Estimates for ideal, clean interfaces

hexagonal LaZn5(10-10)/rhombohedral Ni3Se2(10-11) junction
functional: ML-r2SCAN+rVV10
work of separation W_sep: 2.03 J m⁻²